crystal & symmetry & system & method & remark & result \\
\hline
Cr7Au3O12 & #189 & (0001) surface, from the bulk band edges & ML-r²SCAN+U & - & ionization energy 5.04 eV \\
AuCu2CeLa2K3S9 & #63 & - & ML-hybrid DFT (HSE06) & - & electronic permittivity 5.71 \\
ZnAuV2Hf2 & #99 & - & ML-DFT (r2SCAN) & - & bulk modulus 129 GPa \\
MgO & #194 & (11-24) surface & ML-DFT (r2SCAN) & - & ionization energy 4.90 eV \\
AgSrAsS3 & #198 & (100) surface & ML-RPBE & - & adsorption energy of H by RPBE 0.66 eV \\
NbMoTe5 bilayer & - & - & ML-r²SCAN+rVV10 & this method failed a lab check & work of separation 0.371 J/m² \\
Ir & Fm-3m & dilute Ti solute & ML-DFT (r2SCAN) & - & heat of solution from its element -2.86 eV \\
Nb2Mn3Ga & C2 & - & ML-DFT (r2SCAN) & - & shear modulus 94 GPa \\
Rb3La6YTl6Cr2Te18 & C2/m & at 300 K & ML-DFT (r2SCAN) & - & isotopically pure lattice thermal conductivity 0.44 W/(m K) \\
amorphous silicon yttrium aluminum oxide (Si0.55Y0.33Al0.12O1.775) & - & - & ML-DFT (r2SCAN) & a learned potential made the glass & predicted gap with tail states 4.68 eV \\
amorphous zirconium aluminum hafnium oxide (Zr0.7Al0.16Hf0.14O1.92) & - & - & ML-r²SCAN+rVV10 & a learned potential made the glass & formation energy -3.61 eV/atom \\
Ag2TiGa9 & #47 & - & ML-DFT (PBEsol) & - & predicted band gap 0.00 eV \\